Estimates, from a fitted model

For each compound: ML-estimated indentation hardness [GPa]; ML-estimated Youngs modulus [GPa]; ML-estimated temperature of fusion [K]; ML-estimated Debye temperature [K]; ML-estimated formation energy [eV/atom]
SrPPt$_{1.4}$Ag$_{1.6}$ 3.38 100 1368 199 -0.66
CoTa$_2$(H$_4$O$_3$)$_6$ 1.25 42 603 378 -1.3
Gd$_2$BC 5.9 100 1812 285 -0.50
ZnMgS$_2$ 2.09 68 1683 349 -1.4
Hf0.58Ti0.42 2.38 120 1908 256 -0.04
Pr$_2$Co$_2$Sn 4.13 77 1226 224 -0.36
Ca$_2$Sb$_2$Yb 2.83 65 1697 224 -1.2
Bi$_{1.37}$Ge$_{0.55}$Pt$_{0.9}$Ru$_{0.1}$ 3.26 79 922 172 -0.26
Sr$_5$Ca$_3$Si$_3$Ge 2.22 53 1444 277 -0.53
Ti0.12V0.88C 33.5 470 2743 930 -0.57
GaCoCuS 3.83 120 1159 317 -0.43
Mn2MgB2 9.5 240 1634 632 -0.29
ZrTi$_2$ 2.59 100 1720 305 -0.04
LaNi$_3$C 5.4 130 1473 283 -0.35
CaCu(CO3)2 4.40 100 1257 477 -1.9
ZnInAlTeSe3 2.38 54 1325 226 -0.79
Hf$_{4.95}$Al$_{0.05}$CuSn$_3$ (P6$_3$/mcm) 4.02 170 1929 267 -0.50
TaN$_{0.2325}$C$_{0.6975}$ 17.0 480 3673 531 -0.8
Sc$_{0.7}$Yb$_{0.3}$BO$_3$ 9.9 200 2006 593 -3.4
TaSbTeO$_2$ 4.70 100 1402 234 -1.6
Ti$_{0.72}$Ta$_{0.28}$C 31.3 506 3382 766 -1.0
Ni$_{1.78}$Al$_{0.22}$Si 8.7 210 1456 460 -0.54
SO12 0.99 12 185 202 0.02
Sc$_2$Pd$_4$Ru$_2$Rh 3.16 200 1686 327 -0.53
Be$_7$Si$_3$ 12.9 230 1523 953 -0.05
Er1 Pd2 Sb2 2.77 73 1497 199 -0.8
Pt$_{0.96}$Rh$_{0.04}$ 0.76 170 1925 236 0.04
Ge$_3$As$_2$ 3.23 90 769 298 -0.05
Cd$_2$SO 1.86 52 1518 219 -1.0
LiBa$_4$P$_3$O$_{12}$ 4.42 90 1714 378 -3.2
Tb$_2$MgSi$_2$ 6.3 150 1903 390 -0.76
Er1 Nb1 O6 Sr2 7.7 190 2673 445 -3.4